## AlB$_{6}$Ti$_{2}$ in No. 191, (0001) slab
ML-r2SCAN results
E$_{vac}$ − E$_{F}$: 4.6 eV

## Ni$_{3}$U in No. 194, interchange of one Ni atom and one U atom, charge: 0
ML-r2SCAN results
energy cost of swapping two nearby atoms: 3.3 eV

## Pm$\bar{3}$m NdCd(100) contact on Pm$\bar{3}$m Rb$_{3}$AuO(110)
ML-r2SCAN+rVV10 with HSE06 band edges results
remark: this method failed a lab check; 4f levels left out
n-type barrier height: -0.1 eV

## VRh on Si(001), with segregated Sr
ML-r2SCAN results
interfacial energy γ: -0.4 J m⁻²

## MoTa$_{6}$W in No. 139, (301) slab
ML-r2SCAN results
surface energy per unit area: 2.8 J m⁻²

## BaMo$_{4}$Na$_{3}$O$_{12}$ in No. 44
ML-r2SCAN results
shear modulus: 104 GPa

## Sr4Ca9Cd4O17 in P4/mmm
ML-r2SCAN results
shear modulus: 62 GPa

## Co$_{13}$Ge$_{2}$ in No. 2, (113) slab
ML-r2SCAN results
F adsorption energy (r2SCAN): -0.8 eV

## Ag$_{2}$SiTe$_{4}$Zn in No. 82, neutral Ag vacancy, Ag-rich
ML-r2SCAN+rVV10 results
defect formation enthalpy ΔH$_{f}$: 0.3 eV

## SiO$_{2}$ with a V$_{3}$Tc overlayer
ML-r2SCAN results
remark: a learned potential made the glass; this method failed a lab check
effective work function: 4.0 eV

## AgORb in No. 139, neutral O vacancy, O-rich
ML-r2SCAN results
defect formation enthalpy ΔH$_{f}$: 3.0 eV

## Ag(111) in contact with SrSnO$_{3}$(001)
ML-r2SCAN+rVV10 with HSE06 band edges results
n-type barrier height: 0.4 eV

## B$_{4}$BrH$_{7}$INS$_{2}$ in No. 9
ML-r2SCAN+rVV10 results
average electron effective mass: 3 m_e

## PdSn on AlGaN$_{2}$(000$\bar{1}$)
ML-r2SCAN results
interfacial energy γ: 2.2 J m⁻²

## Hf$_{3}$C$_{2}$H in No. 166, (01$\bar{1}$8) slab
ML-PBEsol results
surface energy per unit area: 2.1 J m⁻²

## C14H15BrN2O4 in P21
ML-HSE06 results
estimated bandgap energy: 4.1 eV

## β-AlGaO$_{3}$/β-Al$_{1.5}$In$_{0.25}$Ga$_{0.25}$O$_{3}$, (001) orientation, at the in-plane lattice constant of β-Al$_{1.25}$In$_{0.25}$Ga$_{0.5}$O$_{3}$
an ML model of a dielectric-dependent hybrid+SOC results
remark: this method failed a lab check
conduction band offset E$_{c}$(second layer) − E$_{c}$(first layer): -0.1 eV

## triniobium octachloride in No. 164
ML-r2SCAN+rVV10 results
ΔH$_{f}$: -1.6 eV atom⁻¹

## C$_{2}$SSe$_{3}$Y$_{6}$ in No. 12
ML-r2SCAN results
estimated bandgap energy: 0.0 eV

## Fm$\bar{3}$m RbH(100) with a Pnnm Bi$_{2}$O$_{2}$S(011) overlayer
ML-r2SCAN+rVV10 results
remark: this method failed a lab check
ideal work of separation: 0.5 J m⁻²

## Ta2CrFeC3 in Cm, #8
ML-r2SCAN results
estimated bandgap energy: 0.0 eV

## AlNaRu$_{3}$TeTi$_{3}$ in No. 119
ML-HSE06 results
estimated bandgap energy: 0.0 eV

## IrTe$_{2}$ contact to MoTe$_{2}$ monolayer
ML-r2SCAN+rVV10 results
unrelaxed interfacial cleavage energy: 0.4 J m⁻²

## B$_{4}$CrLu in No. 55
ML-r2SCAN, quasi-harmonic to first order results
r²SCAN orientation-averaged coefficient of linear thermal expansion at 300 K: 6 10⁻⁶/K

## crystalline AuZr on amorphous ZrO2 with 4.5 O/nm² between them
ML-r2SCAN results
remark: a learned potential made the glass
work of separation with slabs frozen at the interface geometry: 4.1 J m⁻²

## Bi$_{4}$C$_{3}$Sc in No. 156
ML-r2SCAN results
bulk modulus K: 39 GPa

## amorphous silicon zirconium aluminum yttrium oxide (Si$_{0.45}$Zr$_{0.26}$Al$_{0.18}$Y$_{0.11}$O$_{1.855}$)
ML-r2SCAN results
remark: a learned potential made the glass
total dielectric constant (electronic + ionic): 10

## cobalt pyrovanadate in No. 14, at 300 K
ML-r2SCAN results
κ$_{lat}$ without phonon-isotope scattering: 5 W/m·K

## amorphous hafnium yttrium strontium oxide (Hf$_{0.52}$Y$_{0.26}$Sr$_{0.22}$O$_{1.65}$)
ML-r2SCAN results
remark: a learned potential made the glass
total dielectric constant (electronic + ionic): 17

## Nb$_{2}$Se$_{3}$ on Si(110)
ML-r2SCAN with HSE06 band edges results
remark: this method failed a lab check
n-type barrier height: 0.4 eV

## a-GeSb$_{3}$
ML-r2SCAN+rVV10 results
remark: a learned potential made the glass
mass density (ρ): 5.9 g/cm^3

## BrO$_{4}$Sb$_{3}$ in No. 13, (100) slab, from the bulk band edges
ML-r2SCAN results
ionization potential (IP): 6.6 eV